ML estimates for possibly hypothetical materials.

ML-r2SCAN meta-GGA gives Pt4Sc2SiSn in Amm2, no. 38 a shear modulus of 61 GPa.

ML-r2SCAN+U gives Li16Mo7O48Sn8W in P1, no. 1 a shear modulus of 58 GPa.

ML-r2SCAN+rVV10 predicts that Cs3MgO4 in P2_12_12_1, no. 19 has a shear modulus of 11.3 GPa.

ML-r2SCAN meta-GGA predicts that Mn5Mo6Ti in Immm, no. 71 has a shear modulus of 82 GPa.

ML-r2SCAN meta-GGA gives Co2CrInPd4Th in R3m, no. 160 a shear modulus of 44.5 GPa.

ML-r2SCAN+rVV10 predicts that As12B12Ca3Sb2 in I4/mcm, no. 140 has a shear modulus of 53 GPa.

ML-r2SCAN meta-GGA predicts that SrTh2BiSb2 in P-3m1 has a shear modulus of 30.7 GPa.

ML-r2SCAN meta-GGA predicts that Cu3Sn2Sr in P6/mmm, no. 191 has a shear modulus of 30.6 GPa.